A fitted model's guesses (not calculations).

Crystal  Symmetry  System  Method  Result
GaAsO4  C2/m, monoclinic  (110) facet, from the bulk band edges  ML-r2SCAN  ionization energy 7.98 eV
ordered BeTe0.75Se0.25  I-42m, tetragonal  (102) facet  ML-RPBE  adsorption energy of C by RPBE 4.39 eV